Machine-learning estimates, not calculations

| Crystal | Theory | Remark | Work of separation [J/m²] |
|---|---|---|---|
| bcc W (111)/Ca2AsI (10-11) interface | estimated r²SCAN+rVV10 | this method failed a lab check: work of separation | 1.51 |
| Pd13Te3 (100)/MgTa2O6 (100) interface | estimated r²SCAN+rVV10 | this method failed a lab check: work of separation | 0.92 |
| RhSi (001) covered by La (111) | estimated r²SCAN+rVV10 | this method has passed no lab check, and failed one on pairs that react | 3.02 |
| Nb3Au (100)/Ca4As2O (001) interface | estimated r²SCAN+rVV10 | this method failed a lab check: work of separation | 1.56 |